At the ML-r²SCAN+rVV10 shifted to the HSE06 gap level, triclinic Cs4MgBiSb6 in P1 shows an ideal solar cell efficiency for a 0.5 μm thick absorber with direct absorption only of 26.0 %.
According to ML-r²SCAN+rVV10 shifted to the HSE06 gap, orthorhombic Ba4Sb4S11 in Pnnm has an ideal solar cell efficiency for a 0.5 μm thick absorber with direct absorption only of 14.8 %.